Learned estimates of DFT results (not simulated directly).

compound & symmetry & method & interband part of Im ε(ω) at a photon energy of 3 eV \\
\hline
Pd$_{8}$PtSb$_{2}$ & C2/m & ML-r²SCAN & 10.8 \\
MgCoP & P4/nmm & ML-r²SCAN & 9.0 \\
La$_{5}$Ga$_{6}$Ni$_{3}$Ag$_{3}$ & R3m & ML-r²SCAN & 11.3 \\
CuZn$_{4}$Au$_{5}$ & P4/mmm & ML-r²SCAN & 8.9 \\
Ba$_{4}$Sr$_{8}$Li$_{3}$Sn & C222 & ML-r²SCAN & 3.45 \\
Ho2Pd2In & P4/mbm & ML-r²SCAN & 12.1 \\
ZrCoPdZn & F-43m & ML-r²SCAN & 13.9 \\
CaGa$_{5}$Si$_{3}$ & P4/nmm & ML-r²SCAN & 22.4 \\